monoclinic CoMnTe₄ in P2/m was studied in ML-r²SCAN+rVV10, where its elastic constant (C33) equals 72 GPa. monoclinic BeO₅Ti₂ in C2 was studied in ML-r²SCAN, where its distance to the next valence band equals 0.197 eV. tetragonal Au₄Ba₂In₃Mg in P4̄m2 was studied in ML-r²SCAN, where its interband ε2 (0.75 eV) equals 39.7. Within ML-r²SCAN+rVV10, monoclinic PS₄V in C2/c is found to have a distance to the next conduction band of 0.06 eV.